Machine-learning estimates, not calculations

Pbcn V2C(110) on I23 Bi12SiO20(110) was studied in estimated r2SCAN+rVV10 (remark: this method failed a lab check: work of separation), where its ideal work of separation equals 3.6 J/m^2.
Within estimated r2SCAN+rVV10, niobium-tin (111) (Pm-3n) on an iridium (111) (Fm-3m) substrate is found to have an ideal work of separation of 4.9 J/m^2.
P4/mmm FePt(101) on R-3m HgIn(10-14) was studied in estimated r2SCAN+rVV10, where its ideal work of separation equals 2.2 J/m^2.
cobalt (110) (Fm-3m) on a hafnium disilicide (001) (Cmcm) substrate was studied in estimated r2SCAN+rVV10, where its ideal work of separation equals 4.3 J/m^2.